Surrogate-model predictions for possibly hypothetical materials (not calculations)

| compound | space group | case | functional | result |
|---|---|---|---|---|
| monoclinic La2 Te6 Zn3 | C2, no. 5 | temperature: 300 | ML-r²SCAN+rVV10 | mean lattice thermal conductivity with one isotope of each element at 300 K by the Boltzmann equation in r2SCAN 0.94 W/(m K) |
| triclinic Li1 Rb2 Sn4 | P-1, no. 2 | at 300 K | ML-r2SCAN meta-GGA | isotopically pure lattice thermal conductivity 0.38 W/(m K) |
| triclinic Ac1 K1 O8 S2 | P-1, no. 2 | at 300 K | ML-r2SCAN meta-GGA | isotopically pure lattice thermal conductivity 1.11 W/(m K) |
| monoclinic C3 N3 Na1 O3 Sr1 | C2/c, no. 15 | at 300 K | ML-r2SCAN meta-GGA | isotopically pure lattice thermal conductivity 1.72 W/(m K) |